C2/c MgGeO3(11-1) on Fm-3m Na2Te(110) | ML-r2SCAN+rVV10 with HSE06 band edges | Ev(film) - Ev(substrate) -2.46 eV
rock-salt KI(100) on top of antiperovskite K₃AuO(100) | ML-r2SCAN+rVV10 with HSE06 band edges | Ev(film) - Ev(substrate) -2.64 eV
P63/mmc MoTe2(0001) on I-42d CuInSe2(110), fit 2 | ML-r2SCAN+rVV10 with HSE06 band edges | Ev(film) - Ev(substrate) 0.19 eV
cubic InP(110) on top of tetragonal AcOCl(001), coincidence cell 2 | ML-r2SCAN+rVV10 with HSE06 band edges | Ev(film) - Ev(substrate) 2.31 eV
Fm-3m LiI(100) on Pm-3m Ca3PN(100) | ML-r2SCAN+rVV10 with HSE06 band edges | Ev(film) - Ev(substrate) -2.98 eV
4H-CdBr₂(0001) [4H polytype] on top of tetragonal BaWO₄(101) | ML-r2SCAN+rVV10 with HSE06 band edges | Ev(film) - Ev(substrate) -1.18 eV
tetragonal TmOI(001) on top of cubic ZnGa₂O₄(100) | ML-r2SCAN+rVV10 with HSE06 band edges (remark: 4f levels left out) | Ev(film) - Ev(substrate) 2.17 eV
hexagonal WSe₂(0001) on top of cubic BaSnO₃(110), coincidence cell 2 | ML-r2SCAN+rVV10 with HSE06 band edges | Ev(film) - Ev(substrate) 2.45 eV
triclinic Nb₂Se₉(010) on top of α-Al₄SiC₄(101̄0) | ML-r2SCAN+rVV10 with HSE06 band edges | Ev(film) - Ev(substrate) 0.34 eV
cubic SrTe(100) on top of orthorhombic Zn₂SnO₄(001) [spinel (100)] | ML-r2SCAN+rVV10 with HSE06 band edges | Ev(film) - Ev(substrate) 2.23 eV
hexagonal InN(0001)A on top of tetragonal Li₂CN₂(101) | ML-r2SCAN+rVV10 with HSE06 band edges | Ev(film) - Ev(substrate) 0.66 eV
cubic NaF(100) on top of cubic CsAu(110) | ML-r2SCAN+rVV10 with HSE06 band edges | Ev(film) - Ev(substrate) -5.11 eV